## In3AlP4 in P-43m, interstitial P
ML-HSE06 results
remark: further charges may be stable
charge-state transition level (0/-) under the CBM: 0.65 eV

## ordered Sn$_{0.125}$Ge$_{0.875}$Te in R3m, point defect $\mathrm{Sb_{Ge}}$
ML-r²SCAN+rVV10 with HSE06 band edges results
remark: further charges may be stable
charge-state transition level (0/-) under the CBM: 0.17 eV

## RbTl2BrF2 in P21/m, interstitial F
ML-r²SCAN with HSE06 band edges results
remark: further charges may be stable
charge-state transition level (0/-) under the CBM: 2.78 eV

## CaIn4S7 in Pmn21, Mg on In's site
ML-r²SCAN with HSE06 band edges results
remark: further charges may be stable
charge-state transition level (0/-) under the CBM: 2.02 eV

## Cd$_{4}$Te$_{2}$SeS in C2/m, point defect $\mathrm{Ni_{Cd}}$
ML-HSE06 results
remark: further charges may be stable
charge-state transition level (0/-) under the CBM: 0.14 eV

## cesium gallium phosphide (Cs$_{3}$GaP$_{2}$) in P2$_{1}$/c, point defect $\mathrm{P_{i}}$
ML-r²SCAN with HSE06 band edges results
remark: further charges may be stable
charge-state transition level (0/-) under the CBM: 0.91 eV

## Ag$_{2}$ZnSiS$_{4}$ in Pmn2$_{1}$, point defect $\mathrm{P_{S}}$
ML-r²SCAN with HSE06 band edges results
remark: further charges may be stable
charge-state transition level (0/-) under the CBM: 1.47 eV

## palladium sulfide (PdS) in P4$_{2}$/m, point defect $\mathrm{F_{S}}$
ML-HSE06 results
remark: further charges may be stable
charge-state transition level (0/-) under the CBM: 0.01 eV

## titanium iron ruthenium silicide (TiFeRuSi) in F$\bar{4}$3m, point defect $\mathrm{B_{Si}}$
ML-DD-RSH-CAM results
remark: further charges may be stable
charge-state transition level (0/-) under the CBM: 1.37 eV

## Sc$_{2}$CF$_{2}$ in P$\bar{3}$m1, point defect $\mathrm{Co_{Sc}}$
ML-HSE06 results
remark: further charges may be stable
charge-state transition level (0/-) under the CBM: 1.04 eV

## Si$_{3}$B$_{4}$ in P6$_{2}$22, point defect $\mathrm{B_{i}}$
ML-HSE06 results
remark: further charges may be stable
charge-state transition level (0/-) under the CBM: 0.29 eV

## Mg$_{2}$P$_{2}$Se$_{6}$ in R$\bar{3}$, point defect $\mathrm{As_{Se}}$
ML-r²SCAN+rVV10 with HSE06 band edges results
remark: further charges may be stable
charge-state transition level (0/-) under the CBM: 1.82 eV

## CdIn$_{4}$As$_{4}$S in R3m, point defect $\mathrm{O_{As}}$
ML-r²SCAN+rVV10 with HSE06 band edges results
remark: further charges may be stable
charge-state transition level (0/-) under the CBM: 0.01 eV

## MgMoO4 in C2/m, Li on Mg's site
ML-DD-RSH-CAM results
remark: further charges may be stable
charge-state transition level (0/-) under the CBM: 4.46 eV

## copper tungsten sulfide (Cu$_{2}$WS$_{4}$) in I$\bar{4}$2m, point defect $\mathrm{Nb_{W}}$
ML-HSE06 results
remark: further charges may be stable
charge-state transition level (0/-) under the CBM: 1.78 eV

## aluminum niobium oxide (AlNbO$_{4}$) in I4$_{1}$/a, point defect $\mathrm{Nb_{i}}$
ML-HSE06 results
remark: further charges may be stable
charge-state transition level (0/-) under the CBM: 0.65 eV